Learned estimates of DFT results for possibly hypothetical materials:

formula & symmetry & system & theory & remark & result \\
\hline
CdZnSi₂P₄ & I-4 & nitrogen in an interstitial position (Nᵢ) & an ML model of the study of a defect (r2SCAN, against HSE06's band edges) & further charges may be stable & defect formation enthalpy at mid-gap EF under the growth conditions most favourable to the defect 3.10 eV \\
amorphous HfO₂ with a crystalline Lu₃MoN₄ metal gate, with 2 interfacial O atoms per nm² & - & - & ML-r2SCAN & a learned potential made the glass; this method failed a lab check & effective work function 4.06 eV \\
Sn(100)/Ti₂N(101) stack & - & - & ML-r2SCAN+rVV10 & this method failed a lab check & work of separation W_sep 2.40 J/m² \\
C₉H₁₁FN₆O₂ & P-1 & - & ML-r2SCAN+rVV10 & - & hole mass 9.0 m_0 \\
melt-quenched amorphous Si-Al-O-N (cation ratio Si:Al = 85:15, N/(N+O) = 0.76) & - & - & ML-r2SCAN+rVV10 & a learned potential made the glass & Young's modulus (Y) 218 GPa \\
β-(Al₀.₂₅Ga₀.₇₅)₂O₃/β-Al₁.₂₅In₀.₅Ga₀.₂₅O₃, strained to β-In₀.₅Ga₁.₅O₃ (010) & - & - & an ML model of a dielectric-dependent hybrid + SOC & this method failed a lab check & valence-band offset (β-Al₀.₅Ga₁.₅O₃ minus β-Al₁.₂₅In₀.₅Ga₀.₂₅O₃) 0.27 eV \\
Ru₂Os₃IrB₉ (10-14) & R-3m & - & ML-r2SCAN & - & surface energy per unit area 2.68 J/m² \\
Li₃Sn₂Te₄ (100) & C2/c & - & ML-r2SCAN+rVV10 & - & surface energy per unit area 0.31 J/m² \\
Sr₃InP₃ (013) & Pnma & from the bulk band edges & ML-r2SCAN+rVV10 & - & valence band maximum below the vacuum level 3.14 eV \\
K3LaBr6 & C2 & (10-1) surface & an ML model of the study of adsorption in HSE06 (starting from r2SCAN+rVV10's structures) & - & DFT-HSE06 adsorption energy of atomic hydrogen 1.74 eV \\
Fm-3m Ag(111) on Pmmm KAuO2(010) & - & - & ML-r2SCAN+rVV10 with HSE06 band edges & this method failed a lab check & φBn 1.82 eV \\
β-Al₀.₂₅In₀.₂₅Ga₁.₅O₃/β-Al₁.₅In₀.₂₅Ga₀.₂₅O₃, strained to β-Al₀.₅Ga₁.₅O₃ (001) & - & - & an ML model of a dielectric-dependent hybrid + SOC & this method failed a lab check & valence-band offset (β-Al₀.₂₅In₀.₂₅Ga₁.₅O₃ minus β-Al₁.₅In₀.₂₅Ga₀.₂₅O₃) 0.32 eV \\
In₂SnTe & I-42d & neutral tellurium vacancy (VTe), Te-rich growth conditions & ML-r2SCANh & - & E_f 2.77 eV \\
Ta₂Se contact to single-layer HfSe₂ & - & - & ML-r2SCAN+rVV10 & - & unrelaxed work of separation W_sep 0.38 J/m² \\
TiN(001)/CaZrO₃(001) stack & - & - & ML-r2SCAN+rVV10 & this method failed a lab check & work of separation W_sep 1.39 J/m² \\
ScHfVO₆ & P6₃ & - & ML-r2SCAN+U & - & hole mass 2.66 m_0 \\